| formula | symmetry | system | method | remark | (+1/0) defect level above the top of the valence band [eV] |
|---|---|---|---|---|---|
| ordered KMg0.5Cd0.5Sb | P-4m2 | interstitial hydrogen atom | ML-r2SCAN+rVV10 with HSE06 band edges | further charges may be stable | 0.57 |
| Sr3W2O9 | C2/c | interstitial lithium atom | ML-hybrid DFT (HSE06) | further charges may be stable | 3.87 |
| MgCd2S3 | Imm2 | magnesium-site aluminum | ML-r2SCAN with HSE06 band edges | further charges may be stable | 2.75 |
| BN (boron nitride) | P63/mmc | nitrogen-site gallium | ML-hybrid DFT (HSE06) | further charges may be stable | 2.29 |
| LiCuO | I4/mmm | oxygen-site chlorine | ML-r2SCAN with HSE06 band edges | further charges may be stable | 1.11 |
| Ca3Ga2P4 | C2/c | calcium-site lanthanum | ML-r2SCAN with HSE06 band edges | further charges may be stable | 1.53 |
| La2CuGaSe5 | Cmc21 | copper-site chromium | ML-hybrid DFT (HSE06) | further charges may be stable | 1.02 |
| SrLuYO4 | P-6 | lutetium self-interstitial | ML-r2SCAN with HSE06 band edges | further charges may be stable | 4.63 |
| Ag4SiO4 (silver orthosilicate) | P42/n | silicon-site arsenic | ML-r2SCAN with HSE06 band edges | further charges may be stable | 1.62 |
| Zn2V2O7 (zinc pyrovanadate) | C2/c | zinc-site nickel | ML-r2SCAN with HSE06 band edges | further charges may be stable | 1.30 |
| Mn(NH3)2I2 | C2/m | vacancy on the hydrogen sublattice | ML-r2SCAN with HSE06 band edges | further charges may be stable | 0.71 |
| ordered Mg0.5Zn0.5Se | P3m1 | magnesium-site aluminum | ML-DD-RSH-CAM | further charges may be stable | 3.48 |
| SnMoO5 | P-1 | tin self-interstitial | ML-r2SCAN with HSE06 band edges | further charges may be stable | 3.10 |
| Ca5Mg8V12Cd5O48 | I4122 | Er on Ca's site | ML-hybrid DFT (HSE06) | further charges may be stable; 4f levels left out | 3.78 |
| MgSiO3 | R-3 | interstitial Si | ML-hybrid DFT (HSE06) | further charges may be stable | 6.16 |
| B3GaO6 | R-3 | oxygen self-interstitial | ML-hybrid DFT (HSE06) | further charges may be stable | 0.99 |
| Mg2CdTe3 | P-1 | tellurium antisite on the cadmium site | ML-hybrid DFT (HSE06) | further charges may be stable | 0.71 |
| LaOF (lanthanum oxyfluoride) | P4/nmm | lanthanum-site ytterbium | ML-r2SCAN with HSE06 band edges | further charges may be stable | 1.01 |
| ordered Mg0.2Hg0.4Cd0.4Te | R3m | mercury-site lanthanum | ML-r2SCAN+rVV10 with HSE06 band edges | further charges may be stable | 0.92 |
| SrGa2Se4 | Fddd | Ga on Se's site | ML-DD-RSH-CAM | further charges may be stable | 2.16 |
| BiRuSe | P21/c | interstitial hydrogen atom | ML-r2SCAN with HSE06 band edges | further charges may be stable | 0.94 |
| Ag2Sc2TeSe3 | C2 | Y on Ag's site | ML-hybrid DFT (HSE06) | further charges may be stable | 1.62 |
| AlTaO4 (aluminum tantalate) | P2/c | tantalum self-interstitial | ML-r2SCAN with HSE06 band edges | further charges may be stable | 4.36 |
| ordered MgSe0.5S0.5 | P3m1 | magnesium-site lithium | ML-hybrid DFT (HSE06) | further charges may be stable | 0.30 |